According to ML-HSE06, ordered K₀.₇₅Rb₀.₂₅GdTeSe in R3m has a predicted E_g (with SOC) of 1.73 eV.
According to ML-r2SCAN, Hf₂ZrIrAu₂Al₃ in Amm2 has a reflectivity for light of wavelength 550 nm of 48.9 %.
According to ML-r2SCAN, Sr4Os5Zn in P4/mmm has a Poisson's ratio (μ) of 0.290.
According to ML-r2SCAN+U, Cr(SO₃)₂ in P2₁/c has a Young's modulus (Y) of 63 GPa.
At the ML-r2SCAN shifted to the HSE06 gap level, Sc₂(TiO₃)₃ in I4/m shows a birefringence at a wavelength of 589 nm of 0.081.
According to ML-r2SCAN, CaCu₉Si₂ in I4₁/amd has a bandwidth of hyperbolic dispersion of 0.000 eV.
At the ML-r2SCAN with HSE06 band edges level, Ga₂AsP(001) covered by ZrNi (remark: this method failed a lab check) shows a Schottky barrier Φ_p of 0.92 eV.
According to ML-r2SCAN+rVV10, C₆H₁₀Cu₄I₄N₈O₂ in P1̄ has a formation energy E_f calculated with spin–orbit coupling (SOC) of -0.14 eV/atom.